Learned estimates of DFT results for materials that may not exist.

According to ML-r2SCAN, the (301) face of lithiophilite (LiMnPO4) has a γ_surf of 0.8 J/m2. According to ML-r2SCAN, a Fe4CoMo(11-23) slab (space group P3m1, trigonal) has a γ_surf of 2.7 J/m2. At the ML-r2SCAN level, Ba3YTc2O9 (space group P6_3/mmc, hexagonal) shows an estimated Eg of 0.0 eV. According to ML-r2SCAN, CuV4Te8 (space group C2/m, monoclinic) has a bulk modulus of 45 GPa. According to ML-rev-vdW-DF2, Y26As6P6Se5S9 (space group Fmm2) has an enthalpy of formation of -1.9 eV/atom. At the ML-HSE06 + spin-orbit coupling level, In0.875Ga0.125As/In0.1875Al0.8125As (substrate: InP(110)) (remark: this method failed a lab check) shows a conduction band offset of In0.1875Al0.8125As with respect to In0.875Ga0.125As of 0.9 eV. At the ML-r2SCAN level, Sm2FeGe4 (space group Amm2, orthorhombic) shows a rigidity modulus of 48 GPa. At the ML-PBEsol + spin-orbit coupling level, HfTa2Te12 (space group Pmmn, orthorhombic) shows an electron-phonon resistivity at 300 K of 98 micro-ohm cm.